Estimates, from a fitted model

Columns: ML-estimated bandgap [eV]; ML-estimated thermal conductivity [W/m·K]; ML-estimated formation enthalpy [eV/atom]; ML-estimated shear modulus [gigapascals]
Cs2P2MnSe6: 2.16 0.83 -0.80 8.4
ZnC2(SO)2: 3.41 2.19 -0.79 11.7
Ag2Ga2GeSe6 (Cc, no. 9): 1.93 0.53 -0.49 18.3
Rb0.2Cs1.8CdSe2: 2.95 0.53 -1.19 8.4
Sn2SbS1.25Se0.75I3 (Cmcm): 1.55 0.455 -0.39 10.7
NaScV0.06P1.94O7 (P21/c, no. 14): 4.04 3.26 -2.91 42.3
Sm2GeSe5: 1.39 0.90 -1.47 28.2
Al0.1Ga0.9N: 3.55 32.0 -0.81 114
Li3Sr0.7Ba0.3MnN3: 1.17 3.04 -0.72 51
LaFeSe3 (Pnma, no. 62): 0.38 1.19 -1.35 27.0
potassium hexachlorotantalate(V): 3.53 0.82 -1.74 5.5
RbLaSrS3: 3.74 1.77 -2.21 22.0
Rb2Mn3O4: 2.79 2.43 -1.90 28.5
Sn0.98In0.02S: 1.09 1.31 -0.52 20.7
Cs2Ge(AsS3)2: 2.35 0.82 -0.71 8.6
Cs7Fe1.2Al2.8Te8: 1.98 0.54 -1.04 7.3
Li0.46K0.04GePb1.75S4: 2.05 0.66 -0.60 16.6
C0.03Ge0.97: 0.59 11.8 0.02 51
TlSe0.7S0.3 (I4/mcm, no. 140): 0.85 0.424 -0.29 12.8
KNaMoH4O6 (P212121): 4.36 1.38 -1.61 12.3
ZnLaAuSe3: 1.72 0.70 -1.19 23.6
Ba0.25Sr0.75O2: 4.24 1.48 -2.21 39.3
CaNaSb: 1.37 2.18 -0.91 22.6
YAgS2: 2.59 1.17 -1.57 22.5